Neural-network predictions for known or invented materials.

Compound & Functional & Remark & Work of separation (WoS) [J m⁻²] \\
\hline
tetragonal Sr2TiO4(001)/cubic Na2Se(111) junction & ML-r2SCAN+rVV10 & this method failed a lab check & 0.56 \\
Pn-3m Cu2O(110) on Fm-3m CeO2(111) & ML-r2SCAN+rVV10 & this method failed a lab check & 1.34 \\
cubic KI(100)/tetragonal CuBS2(110) junction & ML-r2SCAN+rVV10 & this method failed a lab check & 0.18 \\
W(110) [Im-3m]/rhombohedral RbLuO2(10-11) junction & ML-r2SCAN+rVV10 & this method failed a lab check & 0.96 \\
cubic TiCoSb(100)/monoclinic Cu2SnS3(010) junction & ML-r2SCAN+rVV10 & this method failed a lab check & 2.08 \\
I41/amd Sn(110) on C2/m Ga2O3(100) & ML-r2SCAN+rVV10 & this method failed a lab check & 0.38 \\
cubic Li2O(111)/tetragonal CuInSe2(110) junction, coincidence cell 2 & ML-r2SCAN+rVV10 & this method failed a lab check & 0.41 \\
cubic Al(100)/tetragonal PbTiO3(100) junction & ML-r2SCAN+rVV10 & this method failed a lab check & 1.40 \\
P-421c Pd4Se(110) on P-3m1 BaMg2As2(10-11) & ML-r2SCAN+rVV10 & this method failed a lab check & 2.05 \\
cubic InSb(110)/monoclinic ZrO2(110) junction & ML-r2SCAN+rVV10 & this method failed a lab check & 0.52 \\
hexagonal MnBi(10-10)/cubic RuAl(100) junction & ML-r2SCAN+rVV10 & this method failed a lab check & 3.36 \\
Fm-3m Cu(100) on P63/mmc MnAs(10-10) & ML-r2SCAN+rVV10 & this method failed a lab check & 2.07 \\
tetragonal CuAu(001)/hexagonal TaB2(0001) junction, coincidence cell 3 & ML-r2SCAN+rVV10 & this method failed a lab check & 4.62 \\
tetragonal TiAl3(112)/rhombohedral LaCuO2(01-12) junction & ML-r2SCAN+rVV10 & this method failed a lab check & 1.44 \\
I4/mmm Ba2ZnN2(001) on Pm-3m BaMoO3(100) & ML-r2SCAN+rVV10 & this method failed a lab check & 3.19 \\
cubic CaS(100)/tetragonal BaHCl(001) junction & ML-r2SCAN+rVV10 & this method failed a lab check & 0.50 \\